1. GaN/Zn₀.₆₈₇₅Mg₀.₃₁₂₅O, pseudomorphic on GaN(0001): ML-HSE06 + spin-orbit coupling (remark: this method failed a lab check) VBO (GaN relative to Mg₀.₃₁₂₅Zn₀.₆₈₇₅O) 0.20 eV